Machine-learning estimates, not calculations

## silicon, Br occupying one Si site as a nearest neighbour of the Si vacancy
estimated HSE06 results
binding energy in the neutral charge state: 3.28 eV

## monoclinic Ga2O3, complex of Sn substituting for Ga and a Li atom at an interstitial site
surrogate HSE06 results
binding energy evaluated at the host's own trapped hole's level: -0.39 eV

## polar orthorhombic HfO2, Hf_O-Na_i pair
ML-HSE06 results
binding energy (positive if they attract) (Hf_O(-1) + Na_i(+1) → Hf_O–Na_i(0)): 0.53 eV

## quartz (SiO2) [P3221], Mg on the Si sublattice immediately neighbouring a vacant Si site
ML-estimated HSE06 results
binding energy for Mg_Si(-2) + v_Si(-3) → Mg_Si–v_Si(-5): -2.24 eV